These calculated values have been blurred a little, so none is exact.

Estimated (+2/+1) charge transition level above the VBM for $\mathrm{N_{O}}$ in alpha-quartz GeO$_2$ (remark: the host may rearrange around N_O(+2)) (approximate r2SCAN): 0.34 eV.
The hole barrier from MoS$_2$ into AlSb that approximate r²SCAN+rVV10 with HSE06 band edges assigns to R3m MoS2(0001) on F-43m AlSb(111)B is -0.83 eV.
The value we adopt for the approximate HSE06 E$_b$ (neutral pair from neutral constituents, energy released on pairing) of the $\mathrm{P_{Si}}$-$\mathrm{Va_{Si}}$ complex in c-Si is 1.75 eV.
System: a HgI$_2$/GeBi$_2$Te$_4$ van der Waals heterostructure (remark: this method failed a lab check: barrier for holes); functional: approximate r²SCAN+rVV10 with HSE06 band edges; hole barrier from GeBi$_2$Te$_4$ into HgI$_2$: 1.2 eV.
